* CuSi on top of HfO₂, interfacial oxygen 4.5 nm⁻²: ML-r2SCAN meta-GGA (remark: a learned potential made the glass; this method failed a lab check) effective work function of the metal on the dielectric 4.10 eV
* crystalline MoTiC₂ on top of ZrO₂: ML-r2SCAN meta-GGA (remark: a learned potential made the glass; this method failed a lab check) effective work function of the metal on the dielectric 4.19 eV
* Ni₃Lu on top of Al₂O₃: ML-r2SCAN meta-GGA (remark: a learned potential made the glass; this method failed a lab check) effective work function of the metal on the dielectric 3.88 eV
* Mn on top of ZrO₂: ML-r2SCAN meta-GGA (remark: a learned potential made the glass; this method failed a lab check) effective work function of the metal on the dielectric 4.20 eV
* crystalline Zr₃WC₄ on top of ZrO₂: ML-r2SCAN meta-GGA (remark: a learned potential made the glass; this method failed a lab check) effective work function of the metal on the dielectric 3.96 eV
* crystalline Si₃Pd on top of Al₂O₃: ML-r2SCAN meta-GGA (remark: a learned potential made the glass; this method failed a lab check) effective work function of the metal on the dielectric 4.06 eV
* crystalline AgCd on top of SiO₂: ML-r2SCAN meta-GGA (remark: a learned potential made the glass; this method failed a lab check) effective work function of the metal on the dielectric 4.06 eV
* MgNi on top of ZrO₂, interfacial oxygen 7 nm⁻²: ML-r2SCAN meta-GGA (remark: a learned potential made the glass; this method failed a lab check) effective work function of the metal on the dielectric 3.79 eV
* crystalline Al₃V on top of Al₂O₃: ML-r2SCAN meta-GGA (remark: a learned potential made the glass; this method failed a lab check) effective work function of the metal on the dielectric 3.65 eV
* largely disordered Zr₃Os on top of Al₂O₃: ML-r2SCAN meta-GGA (remark: a learned potential made the glass; this method failed a lab check) effective work function of the metal on the dielectric 3.62 eV
* ReRh on top of ZrO₂: ML-r2SCAN meta-GGA (remark: a learned potential made the glass; this method failed a lab check) effective work function of the metal on the dielectric 4.50 eV
* crystalline Hf₃ZrN₄ on top of ZrO₂: ML-r2SCAN meta-GGA (remark: a learned potential made the glass; this method failed a lab check) effective work function of the metal on the dielectric 3.46 eV